Properties predicted by machine learning for known or invented materials

Hf$_2$TeS$_6$ (C2/m, monoclinic), Nb on the Hf site ($\mathrm{Nb_{Hf}}$); ML-DD-RSH-CAM (remark: further charges may be stable); transition level above valence band (0/-1) 1.4 eV
thoreaulite (Ta$_2$SnO$_6$), W on the Ta site ($\mathrm{W_{Ta}}$); ML-hybrid DFT (HSE06) (remark: further charges may be stable); transition level above valence band (0/-1) 2.2 eV
SnAl$_2$TiSm$_2$O$_9$ (I4/m, tetragonal), H in an interstitial position ($\mathrm{H_{i}}$); ML-hybrid DFT (HSE06) (remark: further charges may be stable; 4f levels left out); transition level above valence band (0/-1) 2.8 eV
NaPr(SeO4)2 (P-1), Co on O's site; ML-r2SCAN with HSE06 band edges (remark: further charges may be stable; 4f levels left out); transition level above valence band (0/-1) 4.2 eV
ScSb$_3$Te$_6$ (R-3m, rhombohedral), As on the Te site ($\mathrm{As_{Te}}$); ML-hybrid DFT (HSE06) (remark: further charges may be stable); transition level above valence band (0/-1) 0.0 eV
Ca$_4$GeTe$_2$ (I-42d, tetragonal), Te monovacancy ($\mathrm{V_{Te}}$); ML-r2SCAN+rVV10 with HSE06 band edges (remark: further charges may be stable); transition level above valence band (0/-1) 1.5 eV
lutetium oxide (C2/m, monoclinic), N on the O site ($\mathrm{N_{O}}$); ML-PBE0 (remark: further charges may be stable); transition level above valence band (0/-1) 2.4 eV
SnSrTeO$_6$ (P312, trigonal), N on the O site ($\mathrm{N_{O}}$); ML-r2SCAN with HSE06 band edges (remark: further charges may be stable); transition level above valence band (0/-1) 3.1 eV